# Approximate values from a learned model (not simulated directly)

With ML-HSE06 + SOC, we obtain for GaAs/In0.1875Al0.1875Ga0.625As (substrate: GaSb(001)) (remark: this method failed a lab check) a hole barrier from the first layer into the second of 0.2 eV.
Calculations on AlAs1−xSbx (x = 0.5)/GaAs (substrate: In0.75Ga0.25P(001)) with ML-HSE06 + SOC (remark: this method failed a lab check) yield a hole barrier from the first layer into the second of 0.0 eV.